Neural-network predictions for materials that may not exist.

| Compound | Space group | System | Method | Surface energy σ [J m-2] |
|---|---|---|---|---|
| Mg2SiSe4 | I-4 | (211) surface | ML-r2SCAN meta-GGA | 0.56 |